Surrogate-model predictions for real and hypothetical materials (not simulated directly)

When Bi$_2$Cr$_5$HfO$_{12}$ (P2$_1$2$_1$2, no. 18) is calculated with ML-r²SCAN+U, the predicted dE_g^dir/d ln V is 0.23 eV.
When CaFe$_3$O$_{13}$As$_3$ (P2$_1$/m, no. 11) is calculated with ML-r²SCAN+U, the predicted dE_g^dir/d ln V is -0.38 eV.
We ran ML-r²SCAN+rVV10 on Ba2GeO2Te2 (P21/m) and found that its predicted dE_g^dir/d ln V is 1.93 eV.
We ran ML-r²SCAN+rVV10 on C$_7$H$_5$ClN$_4$O (P2$_1$/c, no. 14) and found that its predicted dE_g^dir/d ln V is 1.00 eV.
We ran ML-r²SCAN+U+rVV10 on C$_3$H$_9$F$_6$P$_3$O$_2$V$_2$ (P222$_1$, no. 17) and found that its predicted dE_g^dir/d ln V is 0.12 eV.
We ran ML-DFT-r2SCAN on SrAl2SiO6 (Cc) and found that its predicted dE_g^dir/d ln V is -5.70 eV.
When NaHf$_2$P$_3$O$_{12}$ (R$\bar{3}$c, no. 167) is calculated with ML-DFT-r2SCAN, the predicted dE_g^dir/d ln V is -2.64 eV.
When Ra2Zn5Hg3F20 (Cmm2) is calculated with ML-r²SCAN+U, the predicted dE_g^dir/d ln V is -0.88 eV.
We ran ML-r²SCAN+rVV10 on C$_{16}$H$_{12}$Cl$_2$GdB$_4$O$_2$ (P$\bar{1}$, no. 2) and found that its predicted dE_g^dir/d ln V is 0.41 eV.
We ran ML-r²SCAN+rVV10 on Ca$_4$Sb$_2$O (I4/mmm, no. 139) and found that its predicted dE_g^dir/d ln V is 1.43 eV.
We ran ML-DFT-r2SCAN on AlNa$_3$O$_3$ (C2/m, no. 12) and found that its predicted dE_g^dir/d ln V is -4.42 eV.
We ran ML-DFT-r2SCAN on HfK$_2$CaF$_8$ (Pmmm, no. 47) and found that its predicted dE_g^dir/d ln V is -1.70 eV.
When ScCa$_3$N$_3$ (P6$_3$/m, no. 176) is calculated with ML-DFT-r2SCAN, the predicted dE_g^dir/d ln V is -1.34 eV.
When MnZnF4 (P21/c) is calculated with ML-r²SCAN+U, the predicted dE_g^dir/d ln V is 0.44 eV.
We ran ML-DFT-r2SCAN on CaKPO$_4$ (P2$_1$/c, no. 14) and found that its predicted dE_g^dir/d ln V is -6.08 eV.
We ran ML-DFT-r2SCAN on ordered SrYAgTe$_{0.5}$Se$_{0.5}$S$_2$ (P4/n, no. 85) and found that its predicted dE_g^dir/d ln V is -0.27 eV.
When HgCs$_2$B$_9$Se$_9$ (P$\bar{1}$, no. 2) is calculated with ML-r²SCAN+rVV10, the predicted dE_g^dir/d ln V is 0.80 eV.
When VSnCa$_2$O$_6$ (P2$_1$/c, no. 14) is calculated with ML-r²SCAN+U, the predicted dE_g^dir/d ln V is 0.90 eV.
We ran ML-r²SCAN+rVV10 on Sr5OS4 (I4) and found that its predicted dE_g^dir/d ln V is 2.13 eV.
When La3CdInSe7 (P63) is calculated with ML-r²SCAN+rVV10, the predicted dE_g^dir/d ln V is 0.76 eV.
We ran ML-DFT-r2SCAN on Rb$_2$N$_2$H$_6$B$_2$ (C2/m, no. 12) and found that its predicted dE_g^dir/d ln V is -2.69 eV.
We ran ML-r²SCAN+U on Ca2MnAuO7 (Cm) and found that its predicted dE_g^dir/d ln V is 0.25 eV.
When Mg18Si3Hg3Sb4Te6Se12 (I-42m) is calculated with ML-DFT-r2SCAN, the predicted dE_g^dir/d ln V is -1.33 eV.
We ran ML-r²SCAN+rVV10 on ordered BaTe$_{0.5}$Se$_{0.5}$ (Pmmn, no. 59) and found that its predicted dE_g^dir/d ln V is 2.14 eV.
We ran ML-r²SCAN+U on Pt2InPO6 (P1) and found that its predicted dE_g^dir/d ln V is -1.01 eV.
When MnTi3Sn2(AsO4)6 (R3) is calculated with ML-r²SCAN+U, the predicted dE_g^dir/d ln V is 2.14 eV.
We ran ML-r²SCAN+rVV10 on MnK$_2$Ge$_2$Se$_6$ (I4/mcm, no. 140) and found that its predicted dE_g^dir/d ln V is 0.91 eV.
When Cu$_2$Mg$_2$Sr$_3$As$_4$ (P$\bar{3}$m1, no. 164) is calculated with ML-DFT-r2SCAN, the predicted dE_g^dir/d ln V is -0.86 eV.
We ran ML-r²SCAN+rVV10 on Sr$_3$As$_2$S$_6$ (P$\bar{3}$, no. 147) and found that its predicted dE_g^dir/d ln V is 0.76 eV.
When HfZrO6 (C2) is calculated with ML-r²SCAN+rVV10, the predicted dE_g^dir/d ln V is -0.85 eV.